A fitted model's guesses for real and hypothetical materials (not simulated directly)

[ML-r²SCAN+rVV10 with HSE06 band edges] tetragonal HgCdTe2(001) [zincblende (100)] on monoclinic TaON(111): valence band offset of the film with respect to the substrate = 2.29 eV
[ML-r²SCAN+rVV10] tetragonal LaOF(100)/tetragonal CaMoO4(001) (remark: this method failed a lab check): interface separation energy = 0.83 J m-2
[ML-r²SCAN+U] Mg8Ni3Ba2O13 (13-2) surface in P1: specific surface energy = 0.89 J m-2
[ML-r²SCAN+rVV10] CsTl3In6I10 in C2/m (remark: without LO-TO splitting): highest Γ-point phonon frequency = 123 cm⁻¹
[ML-HSE06] K3CuSbTe8Au9 in P2_1/m, Sr_{Au} defect (remark: further charges may be stable): (+/0) level relative to the valence band maximum = 0.87 eV
[ML-r²SCAN+rVV10 with HSE06 band edges] Ag(111)/4H-type SiC(11−20) interface: Schottky barrier Φ_n = 1.53 eV
[ML-PBEsol] Ti2ReMoN3 in P2/m, (001) surface: specific surface energy = 1.71 J m-2
[ML-r2SCAN] a-SiO2/(Y,Al)O_x/a-HfO2 (Y:Al = 75:25 in the interlayer) (remark: a learned potential made the glass; this method failed a lab check; the HfO2 is largely crystalline): threshold-voltage change (ΔV_TH) = -0.288 V
[ML-r2SCAN] SnNb2O6 in R3: shear elastic modulus = 32.8 GPa
[ML-RPBE] CoMgSi (100) surface in P2_1/m: ΔE_CO* (RPBE) = -1.06 eV
[ML-r2SCAN] Y6AsN5 in C2/m: K_0 = 146 GPa
[ML-r²SCAN+U and HSE06] Zn2Co3O8 in P6_3mc: static dielectric constant κ = 13.0